Formula; Symmetry; Theory; Electronic contribution to the polarizability [Å³ per formula unit]
As1 Ca3 P1; Pnma, orthorhombic; ML-hybrid DFT (HSE06); 21.6
Ba2 Ir2 O21 Ta6; C2/m, monoclinic; ML-hybrid DFT (HSE06); 58.7
Bi1 K3 Se3; P21/c, monoclinic; ML-DFT (r2SCAN); 29.6
Sr3TeS2; P-3m1; ML-hybrid DFT (HSE06); 23.7
scandium chromite; R-3, rhombohedral; ML-r²SCAN and HSE06; 6.9
Co1 O8 Ta2 Zn2; C2/c, monoclinic; ML-r²SCAN+U and HSE06; 17.9
Cu1 Li1 Nb4 O24 Sm2 Sr8; P21/c, monoclinic; ML-r²SCAN and HSE06; 56.7
Ag1 S3 Sr1 Y1; Cmcm, orthorhombic; ML-hybrid DFT (HSE06); 19.9
Ca1 Co3 Hg1 K9 O6 Se2; C2/m, monoclinic; ML-hybrid DFT (HSE06); 44.5
Ge2 Mg1 O8 Sr3; P-3m1, trigonal; ML-hybrid DFT (HSE06); 18.9
Nd2 O5 Pd2; P42/m, tetragonal; ML-hybrid DFT (HSE06); 17.8
Ca2VS4; I4/mmm; ML-PBEsol+U; 26.8
B1 Rb1 Se3 Tl2; P21/m, monoclinic; ML-r²SCAN and r²SCAN+rVV10; 31.1
MoVO3; P21/m; ML-r²SCAN+U and HSE06; 8.7
BaLaKSe2S; Cmcm; ML-r²SCAN and r²SCAN+rVV10; 24.9
Ba1 Fe2 O8 V1; C2/m, monoclinic; ML-r²SCAN+U and HSE06; 24.4
O9 Ra3 Ta2 Zn1; P-3m1, trigonal; ML-DFT (r2SCAN); 27.1
Al1 Ga1 O6 Sc2; R3, rhombohedral; ML-r²SCAN+U and HSE06; 11.9
Ba1 Mg1 P2 Sr1; Cmc21, orthorhombic; ML-hybrid DFT (HSE06); 22.3
Ba2 Ge6 Mg1 N2 O12; P-3, trigonal; ML-hybrid DFT (HSE06); 33.3
Ag1 As2 In3 S2; P-4m2, tetragonal; ML-DFT (r2SCAN); 37.3
Ge4 H3 Li3 O15 Si2; P-1, triclinic; ML-hybrid DFT (HSE06); 24.0
Ba4 O5 Sr1; I4/m, tetragonal; ML-DFT (r2SCAN); 23.5
Mo2 O7 Sc2; I41/a, tetragonal; ML-hybrid DFT (HSE06); 18.4
Mg1 O6 Pd1 Sr3; R-3c, rhombohedral; ML-hybrid DFT (HSE06); 18.1
Ca2 Cr1 O6 Sb1; P21/c, monoclinic; ML-r²SCAN+U and HSE06; 14.0
Ge2 Mo1 S2 Te4; P3m1, trigonal; ML-hybrid DFT (HSE06); 46.1
Ca3 S2 Te1; P-3m1, trigonal; ML-hybrid DFT (HSE06); 20.8
Ca4 O1 Sb2; I4/mmm, tetragonal; ML-r²SCAN and r²SCAN+rVV10; 28.3
Ba4 O8 P1 Sc1; P1, triclinic; ML-hybrid DFT (HSE06); 25.2
La1 Li1 S1 Te1; C2/m, monoclinic; ML-hybrid DFT (HSE06); 16.5
F4 Li1 S1 Ta1; Imm2, orthorhombic; ML-r²SCAN and HSE06; 10.0